Estimated by a model fitted to DFT

La2SiO5(−101)/La(001) interface
functional: surrogate r²SCAN+rVV10
remark: this method failed a lab check: a work of adhesion's change between two substrates
ideal work of separation (W_sep): 1.08 J/m²

Ce(001) on YB6(111) (calcium hexaboride structure)
functional: surrogate r²SCAN+rVV10
remark: this method has passed no lab check, and failed one on pairs that react
ideal work of separation (W_sep): 2.36 J/m²

bcc W(100) grown on cubic CuCl(110)
functional: surrogate r²SCAN+rVV10
remark: this method failed a lab check: work of separation
separation work: 2.53 J/m²

cubic LuPd(110) grown on hexagonal SrPd5(0001)
functional: surrogate r²SCAN+rVV10
separation work: 4.01 J/m²

B2 PrMg(100) grown on hexagonal Pt2B(0001)
functional: surrogate r²SCAN+rVV10
separation work: 3.56 J/m²

KBr(110)/Ce(111) interface
functional: surrogate r²SCAN+rVV10
remark: this method failed a lab check: a work of adhesion's change between two substrates
ideal work of separation (W_sep): 0.49 J/m²

rock-salt TbTe(100) grown on orthorhombic Nb3B4(001)
functional: surrogate r²SCAN+rVV10
separation work: 2 J/m²

perovskite GdGaO3(001) grown on fluorite CaF2(110)
functional: surrogate r²SCAN+rVV10
separation work: 1.55 J/m²

Fm-3m Th(111) on Fm-3m Li2Se(111)
functional: surrogate r²SCAN+rVV10
remark: this method failed a lab check: work of separation
separation work: 0.55 J/m²

Hf-terminated SrHfO3(101)/Pt(001) interface
functional: surrogate r²SCAN+rVV10
remark: this method failed a lab check: a work of adhesion's change between two substrates
ideal work of separation (W_sep): 1.75 J/m²

fcc Pt(111) grown on cubic ZnSe(111)A
functional: surrogate r²SCAN+rVV10
remark: this method failed a lab check: work of separation
separation work: 1.42 J/m²

P63/mmc Zr(10-10) on P63/mmc Re(0001)
functional: surrogate r²SCAN+rVV10
separation work: 4.6 J/m²

cubic ZrOS(110) grown on tetragonal AlInAs2(112) [zincblende (110)]
functional: surrogate r²SCAN+rVV10
separation work: 1.42 J/m²

OsB2(110)/Ir(001) interface
functional: surrogate r²SCAN+rVV10
remark: this method has passed no lab check, and failed one on pairs that react
ideal work of separation (W_sep): 5.05 J/m²

cubic HoTl(100) grown on tetragonal CaMoO4(001)
functional: surrogate r²SCAN+rVV10
remark: this method failed a lab check: work of separation
separation work: 2.86 J/m²

C2/m Nb6C5(021) on Fm-3m Cu(100)
functional: surrogate r²SCAN+rVV10
separation work: 2.85 J/m²

Pm-3m VTc(111) on P-3m1 BaMg2Sb2(0001)
functional: surrogate r²SCAN+rVV10
remark: this method failed a lab check: work of separation
separation work: 2.31 J/m²

orthorhombic PdSi(011) grown on rock-salt HoS(100)
functional: surrogate r²SCAN+rVV10
separation work: 1.65 J/m²

P21/m Pt6Si5(001) on P63/mmc NiAs(10-10)
functional: surrogate r²SCAN+rVV10
separation work: 1.88 J/m²

rock-salt KI(100) grown on tetragonal SnO2(100)
functional: surrogate r²SCAN+rVV10
separation work: 0.43 J/m²

cubic AuZn(110) grown on cubic HfN(100)
functional: surrogate r²SCAN+rVV10
separation work: 2.22 J/m²

P21/m NbSe3(001) on Cmcm BaPd(010)
functional: surrogate r²SCAN+rVV10
separation work: 1.25 J/m²

hexagonal LaGa2(10-11) grown on cubic MgAg(111)
functional: surrogate r²SCAN+rVV10
separation work: 1.88 J/m²

marcasite-type CuSe2(101) grown on MAX-phase V2GaC(0001)
functional: surrogate r²SCAN+rVV10
separation work: 3.91 J/m²

fcc Pt(100) grown on cubic RbCl(110)
functional: surrogate r²SCAN+rVV10
remark: this method failed a lab check: work of separation
separation work: 0.6 J/m²

hexagonal Ti2GaC(0001) grown on hexagonal Pt2Si3(0001)
functional: surrogate r²SCAN+rVV10
separation work: 4.42 J/m²

hcp Er(0001) grown on hexagonal ScB2(0001)
functional: surrogate r²SCAN+rVV10
separation work: 4.69 J/m²

Fm-3m ScSb(100) on Pnma TiB(101)
functional: surrogate r²SCAN+rVV10
separation work: 2.44 J/m²

orthorhombic Ti6Ge5(011) grown on CrB-type NiB(110)
functional: surrogate r²SCAN+rVV10
separation work: 3.91 J/m²

Fddd Ag2SO4(011) on P-43m Cu3TaSe4(110)
functional: surrogate r²SCAN+rVV10
separation work: 0.9 J/m²

rock-salt HgPo(110) grown on monoclinic SrBi2O4(100)
functional: surrogate r²SCAN+rVV10
remark: this method failed a lab check: work of separation
separation work: 0.4 J/m²

trigonal Zr5Te6(10-11) grown on orthorhombic VB(010)
functional: surrogate r²SCAN+rVV10
separation work: 2.33 J/m²